ML estimates for materials that may not exist (not first-principles results)

compound & symmetry & method & Debye temperature [K] \\
\hline
Pt$_{4}$Zn$_{2}$AlSn & P4/mmm, tetragonal & ML-DFT (r2SCAN) & 260 \\
Co$_{2}$CdSnS$_{4}$ & Pc, monoclinic & ML-r²SCAN+rVV10 & 258 \\
Rh$_{5}$InGa$_{4}$ & P4/mmm, tetragonal & ML-DFT (r2SCAN) & 371 \\
LaIr$_{2}$Si & I4$_{1}$/amd, tetragonal & ML-DFT (r2SCAN) & 291 \\
ScMnC$_{4}$ & Pbam, orthorhombic & ML-DFT (r2SCAN) & 779 \\
BaZr2Al9 & P6/mmm & ML-DFT (r2SCAN) & 445 \\
BaGe2O5 & C2/c & ML-DFT (r2SCAN) & 408 \\
NaInIr$_{4}$O$_{8}$ & F-43m, cubic & ML-DFT (r2SCAN) & 313 \\